Approximate values: calculated results with some random noise added.

The value we adopt for the approximate r2SCAN (Ansatz, on VASP's structure, k points: 4) segregation energy from the bulk of B substituting for Si in atomic layer 1 of the interface between amorphous Ti0.50Si0.50 and Si (site 3, coordinated by 4 Ti and 2 Si, sample 7) is about -0.20 eV.
Result for N on S's site next to Ta on W's site in 2H-WS2 (P63/mmc), approximate HSE06 level, transition level above valence band (-1/-2): about 0.45 eV.
Approximate r2SCAN+rVV10 | Pt3Te4 (0001) grown on VNi3 (101) | work of separation | about 1.88 J/m²
With approximate r2SCAN, the segregation energy (from the interior of Si0.5Ge0.5) for H_i at the Si0.5Ge0.5/Ge(001) heterointerface (1.55×10¹⁴ per cm²) (remark: the alloy is an ordered stand-in) is about 0.0 eV.
Next is Ag with Cr in solid solution (500 K), where approximate r2SCAN puts the segregation energy at the deepest site at 0.2 eV.
Q: What is the approximate HSE06 with spin–orbit coupling segregation energy from the bulk for Sb for Si in plane 5 (site 1, with 4 Si as neighbours) at a contact of amorphous Mo0.33Si0.67 on Si, sample 2? A: about -0.6 eV.
Approximate HSE06 predicts the segregation energy (from the interior of Ge) for Cu_i at the Ge/Si(110) heterointerface (1.59×10¹⁴ per cm²) (remark: another sort of site lies lower) to be about -0.33 eV.
Method: approximate r2SCAN; property: upper bound on the migration barrier (in all three dimensions); structure: Ge(i) diffusion in tetragonal SnO (q = +2); value: about 1.3 eV.
Result for Hf on Al's site next to a vacancy of Al in wurtzite AlN (P63mc) (remark: v_Al can rearrange into a lower defect), approximate r2SCAN level, binding energy (positive if they attract) (Hf_Al(+1) + v_Al(-3) → Hf_Al–v_Al(-2)): about 2.52 eV.
For a system consisting of a pair made of As at the Si position and Ga at the Si position (As(Si)–Ga(Si)) in low quartz (SiO2), the approximate HSE06 binding energy (positive if they attract) (between neutral defects) is 4.66 eV.
